About these data: all values are estimated by a machine-learned model of the named method and are neither calculated nor measured. Some random noise has been added.

In the case of the complex formed when a single Zn interstitial joins the vacancy-centred Ge4V cluster in silicon, the incremental binding energy (separate cluster and interstitial minus the combined complex, all neutral) from surrogate HSE06 is 5.0 eV.
When Ge with B on a host lattice site sitting right next to a single Hf atom replacing Ge is treated with surrogate HSE06, the pair dissociation energy (energy needed to split the neutral pair into isolated neutral defects) is 0.9 eV.
Checked the surrogate HSE06 neutral-pair binding energy (positive when the pair is more stable than its separate neutral parts) for a pair of adjacent defects in silicon comprising an interstitial Cu atom and one H atom in an interstitial position and got 0.6 eV.
Note on the 1NN complex of the vanadium interstitial with a substitutional Ba atom in germanium: binding energy (drop in energy from two distant neutral defects to one neutral pair) with surrogate HSE06 is about 2.20 eV.
At the surrogate HSE06 level, the neutral-pair binding energy for a single Cu interstitial paired with a substitutional Y atom at nearest-neighbour distance in silicon is about 2.2 eV.
Evaluating the neutral-state binding energy for SiGe, ordered as zinc blende (the real alloy is random) containing the Ga_Si substitutional defect and substitutional S on the Ge site as nearest neighbours with surrogate HSE06 gives 1.99 eV.
For Li on a host lattice site in the first coordination shell of La substituting for Si in silicon, the binding energy (cost of moving the two defects far apart, all species neutral) at the surrogate HSE06 level of theory is about 3.7 eV.
The surrogate HSE06 number for the trap binding energy (last interstitial only, all species neutral, positive if trapped) of the complex formed when interstitial S joins a dopant-vacancy complex of composition C4V in Ge is 2.9 eV.
In this work, the interstitial binding energy (relative to the existing neutral cluster and a distant neutral interstitial, positive if bound) for a complex of one vacancy and two Zn on adjoining lattice sites in silicon with an extra C atom between lattice sites attached at the surrogate HSE06 level is 4.32 eV.
The surrogate HSE06 number for the pair binding strength (energy by which the neutral pair lies below its separate neutral constituents) of the nearest-neighbour pair of an interstitial vanadium atom and vanadium at an interstitial site in Si (Fd-3m) is 1.2 eV.
